ML estimates for real and hypothetical materials.

We ran an ML model of an optimally tuned hybrid with spin-orbit coupling on O13Sc2Zr5 (R3) and found that its predicted band gap is 5.96 eV.

We ran ML-r2SCAN+D3 on a-As9S91 (remark: a learned potential made the glass) and found that its energy of formation per atom is 0.01 eV per atom.

We ran ML-r2SCAN with HSE06 band edges on Co replacing Li (Co_Li) in Li8Nb7O24Ta (R3) (remark: further charges may be stable) and found that its (+1/0) thermodynamic transition level above the valence band edge is 4.21 eV.

When a Co(0001)/Ga2O3(11−20) (corundum type) stack is calculated with ML-r2SCAN+rVV10 (remark: this method failed a lab check), the interface separation energy is 1.74 J/m^2.

When InP4Sc4 (I4/m) is calculated with ML-r2SCAN, the bare plasma frequency ωpl is 2.82 eV.

We ran ML-r2SCAN+rVV10 on the (201) facet of BeGe7O18Y2 (P21) (from the bulk band edges) and found that its ionization potential is 8.01 eV.

When F31Ge16I (P1) is calculated with ML-r2SCAN, the low-frequency dielectric constant is 19.9.

We ran ML-r2SCAN with HSE06 band edges on H at an interstitial site (H_i) in Al4C2SSe (I-4) (in the growth environment that most promotes this defect) (remark: further charges may be stable) and found that its E_form (EF at midgap) is 0.85 eV.

When the (0001) facet of NiSn (P63/mmc) is calculated with ML-r2SCAN, the WF is 4.35 eV.

When Mn15O48SbSr16 (P1) is calculated with ML-r2SCAN+U, the bulk modulus B0 is 113 GPa.

We ran ML-r2SCANh on Be8Se7Te (F-43m) (remark: without LO-TO splitting) and found that its highest Γ-point phonon frequency is 596 1/cm.

We ran ML-r2SCAN+U on Cu6DyNaTe8 (Pm-3) (remark: without LO-TO splitting) and found that its highest Γ-point phonon frequency is 198 1/cm.

When a vacant Nd site (Va_Nd) in half-Heusler BiNdNi (in the growth environment that most promotes this defect) is calculated with ML-r2SCAN+rVV10 with HSE06 band edges (remark: further charges may be stable), the E_form (EF at midgap) is 1.76 eV.

We ran ML-r2SCAN+rVV10 on Cu3Au(111) on Mo2N(101) (anti-anatase structure) (remark: this method failed a lab check) and found that its interface separation energy is 2.76 J/m^2.

We ran ML-r2SCAN+U on CrFe3Li4O8 (P-4m2) and found that its bulk modulus B0 is 142 GPa.

When Pd(001) on Mo-ended Mo2B(001) (CuAl2 structure) is calculated with ML-r2SCAN+rVV10 (remark: this method failed a lab check), the interface separation energy is 5.30 J/m^2.

When NaBiTiO4 (P21/c) is calculated with ML-r2SCAN+rVV10, the electron effective mass is 1.37 m_0.

When the In0.875Al0.125As0.0625P0.9375/Ga0.5625In0.4375As heterojunction on AlAs(001) is calculated with ML-HSE06 with spin–orbit coupling (remark: this method failed a lab check), the valence-band edge of In0.875Al0.125As0.0625P0.9375 above that of In0.4375Ga0.5625As is -0.51 eV.

When In(101) on B2O3(01−11) (trigonal boria structure) is calculated with ML-r2SCAN+rVV10 with HSE06 band edges, the Ec − EF at the interface is 2.67 eV.

We ran ML-r2SCAN+rVV10 on Pb(111)/MoTe2 monolayer and found that its work of separation without relaxation is 0.43 J/m^2.

When F replacing Se (F_Se) in Ag3PSe4 (Pmn21) is calculated with ML-DD-RSH-CAM (remark: further charges may be stable), the (+1/0) thermodynamic transition level above the valence band edge is 1.36 eV.

We ran ML-r2SCAN on the (121) facet of In2K3Si4 (Pnnm) and found that its surface energy γ is 0.40 J/m^2.

When a neutral vacant S site (Va_S) in Be3CdS4 (I4/m) (sulfur-rich environment) is calculated with ML-r2SCAN, the defect formation energy is 3.27 eV.

When CaSn2Te3 (C2/c) is calculated with ML-r2SCAN+rVV10, the shear modulus μ is 24.7 GPa.

We ran ML-r2SCAN on AgCu2SbSe4 (I-42m) (remark: without LO-TO splitting) and found that its highest Γ-point phonon frequency is 213 1/cm.

When amorphous 93ZnO–7In2O3 (mol%) is calculated with ML-r2SCAN+rVV10 (remark: a learned potential made the glass), the mass density (ρ) is 5.76 g/cm3.

When Mg4U6NiAg2Pt6 (P-3m1) is calculated with ML-r2SCAN, the bare plasma frequency ωpl is 1.72 eV.

When MgRu2Te5 (P21) is calculated with ML-r2SCAN+rVV10, the predicted band gap is 0.51 eV.

When B4FeLa2Pt16V7Y2 (P6/mmm) is calculated with ML-r2SCAN, the bulk modulus B0 is 190 GPa.

When W2B on H-terminated diamond(110) is calculated with ML-r2SCAN, the energy per unit interface area is 2.41 J/m^2.

When Li5NpN4 (Immm) is calculated with ML-r2SCAN (remark: without LO-TO splitting), the highest Γ-point phonon frequency is 765 1/cm.

We ran ML-r2SCAN+U on CuGdLaO6Ti (P1) (remark: without LO-TO splitting) and found that its highest Γ-point phonon frequency is 732 1/cm.